Neural-network predictions for materials that may not exist (not first-principles results)

At the ML-r2SCAN meta-GGA level, Zr<sub>4</sub>Pb<sub>2</sub>C<sub>3</sub> (R-3m, No. 166) shows an incompressibility of 117 GPa.